crystal; symmetry; system; method; remark; result
amorphous In48Ta38Sn14 oxide; -; -; ML-r2SCAN+rVV10; a learned potential made the glass; modulus of elasticity 106 GPa
monoclinic Pd₁₆Si₃(0 1 0) slab; C2/c, #15; -; ML-RPBE; -; WF 4.58 eV
zinc selenide (100)/lithium selenide (110); -; -; ML-r2SCAN+rVV10; this method failed a lab check; work of separation per unit area 0.65 J/m2
Cu(111) on Sr-ended SrHfO3(010) (orthorhombic perovskite structure); -; -; ML-r2SCAN+rVV10 with HSE06 band edges; -; barrier height ΦBn 2.67 eV
Fe₄₄Y₂₈B₁₈Lu₁₀ glass; -; -; ML-r2SCAN; a learned potential made the glass; energy of formation from the elements 0.03 eV per atom
amorphous Si27La73; -; -; ML-r2SCAN+rVV10; a learned potential made the glass; energy of formation from the elements -0.34 eV per atom
Lu3Al3Ga2Ag2Pd12; Pmmm; -; ML-LDA; -; shear modulus G 56 GPa
niobium (110) in contact with scheelite-type barium tungstate (101); -; -; ML-r2SCAN+rVV10 with HSE06 band edges; -; barrier height ΦBn 1.28 eV
AuSr on top of zirconia, with 4.5 interfacial O atoms per nm²; -; -; ML-r2SCAN; "a learned potential made the glass; this method failed a lab check"; WF_eff 3.79 eV
BaCu2GeSe4; P3121; Ho on Ba's site; ML-DD-RSH-CAM; "further charges may be stable; 4f levels left out"; E(0/+) - E_VBM 1.99 eV
monoclinic Li₃Ir₃Bi₂(1 1 0) slab; Cm, #8; -; ML-RPBE; -; adsorption energy of atomic hydrogen at the GGA-RPBE level -0.67 eV
SiO2; I41/acd; Zn on Si's site; ML-DD-RSH-CAM; further charges may be stable; E(-/0) - E_VBM 4.15 eV
amorphous Mo92Nb8 oxide; -; -; ML-r2SCAN with HSE06's shift; "a learned potential made the glass; this method failed a lab check"; predicted band gap energy by the Tauc method 3.88 eV
cubic Te; Fm3̄m, #225; Ti at infinite dilution; ML-r2SCAN; -; ΔH_sol (elemental solute reference) -1.80 eV
trigonal Sn₅Bi₂Te₈Pb₅; P3₁21, #152; -; ML-r2SCAN+rVV10; -; shear modulus G 23.9 GPa
Zr2Ag on c-BN(001); -; -; ML-r2SCAN with HSE06 band edges; this method failed a lab check; barrier height ΦBn 3.09 eV
Ge0.9375Sn0.0625/Si0.8125Ge0.1875 on InAs0.3125P0.6875(001); -; -; ML-HSE06 + spin-orbit coupling; this method failed a lab check; Ev(Ge₀.₉₃₇₅Sn₀.₀₆₂₅) - Ev(Si₀.₈₁₂₅Ge₀.₁₈₇₅) 0.42 eV
orthorhombic KBaPrTeSe₂; Cmcm, #63; -; ML-r2SCAN+rVV10; -; formation energy from the elements -1.98 eV per atom
double-layer TaAuSe₄; -; -; ML-r2SCAN+rVV10; this method failed a lab check; separation energy per unit area 0.321 J/m2
Ta3Ge; P42/n; -; ML-r2SCAN; without LO-TO splitting; highest Γ-point phonon frequency 289 cm^-1
tetragonal Nb₄Pt₅Si₅; I4̄, #82; -; ML-HSE06; -; predicted band gap Eg 1.24 eV
trigonal Mg₆Ta₂Ga₅Co₆Ag₅; P3, #143; -; ML-r2SCAN; -; formation energy from the elements -0.09 eV per atom
YRh on ZnS(001); -; -; ML-r2SCAN; -; interface energy -0.89 J/m2
TaCr on top of alumina; -; -; ML-r2SCAN; "a learned potential made the glass; this method failed a lab check"; WF_eff 3.89 eV